## ZnTe0.3125S0.6875–Al0.25Ga0.75As0.1875P0.5625Sb0.25 heterointerface (substrate: GaAs(001))
ML-HSE06+SOC results
remark: this method failed a lab check
valence band offset (ZnS0.6875Te0.3125 relative to Al0.25Ga0.75As0.1875P0.5625Sb0.25): -0.56 eV